| compound | space group | system | method | remark | result |
|---|---|---|---|---|---|
| β-In0.5Ga1.5O3/β-AlGaO3 on β-Al0.75In0.5Ga0.75O3(010) | - | - | an ML model of a dielectric-dependent hybrid + spin-orbit coupling | this method failed a lab check | valence band offset ΔE_v (positive if lower in β-AlGaO3) 0.00 eV |
| MgAu2(CN)8·8H2O | #2 | - | ML-r2SCAN+rVV10 | - | average electron effective mass 2.25 mₑ |
| amorphous 36.3Ta2O5–25Al2O3–38.7SiO2 (mol%) | - | - | ML-r2SCAN with HSE06's shift | a learned potential made the glass; this method failed a lab check | estimated Tauc gap 4.99 eV |
| La3YSc4O12 | #62 | - | ML-r2SCANh | without LO-TO splitting | ω_max(Γ) 700 cm-1 |
| NaHfO(PO4) | C2/c | - | ML-r2SCAN+U | - | hole mass 2.89 mₑ |
| Sb | R-3m | dilute Cu solute | ML-r2SCAN+rVV10 | - | enthalpy of solution from the pure element 1.14 eV |
| CrBi2TeMo4Se10 | P3m1 | - | ML-r²SCAN | - | shear modulus G 21.5 GPa |
| Ag2GeTe2S | #36 | Ag antisite on the Ge site (Ag_Ge) | ML-HSE06 | further charges may be stable | ε(0/+1) − E_v 0.04 eV |
| YMgN6 | #123 | - | ML-r²SCAN | - | plasma energy 3.24 eV |
| NaF(110)/Ir(001) interface | - | - | ML-r2SCAN+rVV10 with HSE06 band edges | - | φ_Bn 3.98 eV |
| a-Si0.77Hf0.17Ca0.06O0.48N0.974 | - | - | ML-r2SCAN+rVV10 | a learned potential made the glass | mass density 4.15 g/cm^3 |
| Tl3Ho5O12 | #148 | neutral O vacancy (V_O), O-rich | ML-r²SCAN | - | ΔE_f 2.45 eV |
| CaY6Si2S14 | P3 | - | ML-G0W0 with spin-orbit coupling | - | estimated band gap 3.45 eV |
| Ca3Sn2O7 | Cmcm | - | ML-DD-r2SCANH with spin-orbit coupling | - | estimated band gap 5.68 eV |
| HfTa2Pd9 | #139 | - | ML-r²SCAN | - | shear modulus G 89 GPa |
| In0.375Al0.625As0.6875P0.3125/Ge on GaAs(001) | - | - | ML-HSE06 + spin-orbit coupling | this method failed a lab check | valence band offset ΔE_v (positive if lower in Ge) -0.95 eV |